formula	space group	functional	modulus of rigidity (G) [GPa]
AlWO4	Cmcm, no. 63	ML-r2SCAN+U	109